Estimated by a model fitted to DFT

α-alumina, F–Li complex (F(i)–Li(Al))
functional: ML-estimated HSE06
association energy (> 0 is attractive) for (Li(Al)–F(i))^0 from Li(Al)^0 + F(i)^0: 1.59 eV

monoclinic HfO2 [P21/c], Ba on Hf's site next to Si on O's site
functional: surrogate HSE06
association energy (> 0 is attractive) for (Ba(Hf)–Si(O))^0 from Ba(Hf)^2- + Si(O)^2+: 2.58 eV

IGZO (InGaZnO4) [P2/m], Ta–Sc complex (Ta(In)–Sc(Zn)), ordered alloy
functional: ML-HSE06
association energy (> 0 is attractive) for E_F = E_v + E_g/2: -0.4 eV

bixbyite indium oxide [Ia-3], Mg–Fe complex (Mg(In)–Fe(In))
functional: ML-HSE06
association energy (> 0 is attractive) for neutral defects: 0.44 eV

2H-aluminum nitride, Sn–B complex (Sn(Al)–B(Al))
functional: ML-HSE06
association energy (> 0 is attractive) for neutral defects: 0.48 eV

beta-gallium oxide [C2/m], Fe–Be complex (Fe(i)–Be(Ga))
functional: ML-HSE06
remark: shallow levels aren't counted
(2+/+) double donor level above the valence band: 0.44 eV

monoclinic zirconia [P21/c], Cr–Ta complex (Cr(i)–Ta(Zr))
functional: ML-HSE06
association energy (> 0 is attractive) for E_F = E_v + E_g/2: -0.18 eV

h-BN [P63/mmc], Al on B's site next to Zn on B's site
functional: estimated HSE06
association energy (> 0 is attractive) for (Al(B)–Zn(B))^- from Al(B)^0 + Zn(B)^-: -0.05 eV

alpha-quartz SiO2 [P3221], Cu on Si's site next to P on Si's site
functional: ML-estimated HSE06
remark: shallow levels aren't counted
(0/-) acceptor level above the valence band: 2.66 eV

ZnTe [F-43m], Co migration by the interstitial mechanism, zinc-blende, charge 0
functional: ML-r²SCAN
migration barrier: 0.36 eV

HfZrO4 [Pc], Mn on Hf's site next to N on O's site, an ordered alloy
functional: ML-HSE06
association energy (> 0 is attractive) for (Mn(Hf)–N(O))^2+ from Mn(Hf)^0 + N(O)^2+: 1.76 eV

rutile germanium dioxide, interstitial C (C(i)) diffusion, 2+ charge state
functional: estimated r²SCAN
migration barrier: 1.73 eV

3C-silicon carbide [F-43m], K–Nb complex (K(i)–Nb(Si))
functional: ML-predicted HSE06
association energy (> 0 is attractive) for (Nb(Si)–K(i))^0 from Nb(Si)^0 + K(i)^+ + e⁻: 0.42 eV

zircon-type ZrSiO4, interstitial In (In(i)) diffusion, 1+ charge state
functional: ML-estimated r²SCAN
migration barrier: 0.19 eV

wurtzite ZnO [P63mc], Sn on Zn's site next to Sr on Zn's site
functional: ML-predicted HSE06
association energy (> 0 is attractive) for (Sn(Zn)–Sr(Zn))^2+ from Sn(Zn)^2+ + Sr(Zn)^0: 0.05 eV

rutile tin dioxide, W–Sn complex (W(Sn)–Sn(O))
functional: surrogate HSE06
remark: shallow levels aren't counted
(4+/2+) transition level below the conduction band: 1.63 eV

zinc-blende ZnS, Zn–Zr complex (Zn(i)–Zr(Zn))
functional: ML-estimated HSE06
remark: shallow levels aren't counted
(4+/2+) transition level above the valence band: 1.07 eV

ZB gallium arsenide, Se–Li complex (Se(As)–Li(Ga))
functional: surrogate HSE06
association energy (> 0 is attractive) for neutral defects: 2.12 eV

anatase titanium dioxide, Cu–Sn complex (Cu(i)–Sn(Ti))
functional: surrogate HSE06
association energy (> 0 is attractive) for (Sn(Ti)–Cu(i))^2+ from Sn(Ti)^0 + Cu(i)^2+: -0.01 eV

zinc-blende InP [F-43m], K on In's site next to a vacancy of In
functional: ML-estimated HSE06
association energy (> 0 is attractive) for (K(In)–Va(In))^0 from K(In)^0 + Va(In)^0: 1.82 eV

molybdenite (molybdenum disulfide) [P63/mmc], Y–Sc complex (Y(Mo)–Sc(Mo))
functional: ML-predicted HSE06
association energy (> 0 is attractive) for p-type limit, E_F = E_v: 0.23 eV

wurtzite gallium nitride, O–Cl complex (O(N)–Cl(N))
functional: ML-predicted HSE06
association energy (> 0 is attractive) for E_F = E_v + E_g/2: -0.82 eV

2H-tungsten diselenide [P63/mmc], O–Ba complex (O(Se)–Ba(W))
functional: ML-predicted HSE06
association energy (> 0 is attractive) for neutral defects: 1.32 eV

zinc-blende boron arsenide, interstitial Sb (Sb(i)) diffusion, neutral charge state
functional: surrogate HSE06
migration barrier: 1.38 eV